Values estimated by a neural network for known or invented materials (not first-principles results):

We ran ML-r²SCAN+rVV10 on a Sr₆Cd₆In₄Se₃S₁₂(001) slab (P1̄) and found that its surface energy is 0.52 J/m^2. We ran ML-r2SCAN on the (110) surface of La2PtAuAl6 (P4mm) and found that its surface energy is 1.37 J/m^2. When an ordered Zn₀.₇₅Cd₀.₂₅CaF₄(001) slab (Cmmm) is calculated with ML-r²SCAN+U, the surface energy is 0.61 J/m^2. When a LiZnAs(110) slab (F4̄3m) is calculated with ML-r²SCAN+rVV10, the surface energy is 0.74 J/m^2.